IIRC the ML-estimated bandgap of Be0.51Zn0.49O is around 5.75 eV.
IIRC the ML-estimated bandgap of NdBiSeSO is around 0.39 eV.